# ML estimates for known or invented materials

Formula, Space group, Functional, Plasma frequency ωp [eV]
Cu2GeO2S, "Imm2, #44", ML-DFT-r2SCAN, 0.87
YAl3Ge3, "R-3, #148", ML-DFT-r2SCAN, 1.29